Surrogate-model predictions

When B14H12Na2I2O4 [C2/c, No. 15] is calculated with ML-r2SCAN + spin-orbit coupling, the linear-in-k valence-band spin-splitting parameter is 0.000 eV Å.

When Ca2SiSe4 [Pnma, No. 62] is calculated with ML-r2SCAN + spin-orbit coupling, the linear-in-k valence-band spin-splitting parameter is 0.000 eV Å.

When La2CuP2O [C2/m, No. 12] is calculated with ML-r2SCAN + spin-orbit coupling, the linear-in-k valence-band spin-splitting parameter is 0.000 eV Å.

We ran ML-r2SCAN + spin-orbit coupling on CsBi [P21/c] and found that its linear-in-k valence-band spin-splitting parameter is 0.000 eV Å.

When YHfNpScBr12 [C2, No. 5] is calculated with ML-r2SCAN + spin-orbit coupling, the linear-in-k valence-band spin-splitting parameter is 0.108 eV Å.

When SrSc3H26C28O21 [P-1, No. 2] is calculated with ML-r2SCAN + spin-orbit coupling, the linear-in-k valence-band spin-splitting parameter is 0.000 eV Å.

When Ba3SrIn8Po4O24 [R-3] is calculated with ML-r2SCAN + spin-orbit coupling, the linear-in-k valence-band spin-splitting parameter is 0.000 eV Å.

We ran ML-r2SCAN + spin-orbit coupling on C20H26Cl4F2N8P4 [P-1, No. 2] and found that its linear-in-k valence-band spin-splitting parameter is 0.000 eV Å.